Predictions of a model fitted to DFT for materials that may not exist:

We ran ML-r2SCAN on Lu$_3$Mg$_6$Ni$_6$Si$_2$Tm$_3$ [#17] and found that its G-modulus is 36 GPa.
When Ac$_3$BaSbTe$_3$ [#107] is calculated with ML-r²SCAN+rVV10, the G-modulus is 24 GPa.
We ran ML-r2SCAN on the Ca-V-Ga compound CaV$_2$Ga$_4$ [#139] and found that its G-modulus is 66 GPa.
When the La-Zn-Al compound La$_2$Zn$_3$Al [#65] is calculated with ML-r2SCAN, the G-modulus is 29 GPa.
When the strontium copper silicide Sr$_2$CuSi [#11] is calculated with ML-r2SCAN, the G-modulus is 19 GPa.
When BiCdFeO$_6$Sr [#4] is calculated with ML-r²SCAN+U, the G-modulus is 65 GPa.
We ran ML-r2SCAN on CaMg$_2$O$_{18}$Ra$_6$W$_3$ [#2] and found that its G-modulus is 66 GPa.
When Ce2Pd3Ge5 [Ibam] is calculated with ML-r2SCAN, the G-modulus is 43 GPa.
When the Ti-Cr-Mo-Ir compound Ti$_4$Cr$_2$Mo$_3$Ir$_6$ [#166] is calculated with ML-PBEsol, the G-modulus is 122 GPa.
We ran ML-r2SCAN on the Ti-Pd-Zn compound Ti$_6$PdZn [#200] and found that its G-modulus is 50 GPa.
We ran ML-r2SCAN on the ruthenium tantalum oxide Ru$_4$Ta$_3$O$_{14}$ [#136] and found that its G-modulus is 102 GPa.
We ran ML-r²SCAN+rVV10 on In3Cu3Si6As4Se8 [R3] and found that its G-modulus is 25 GPa.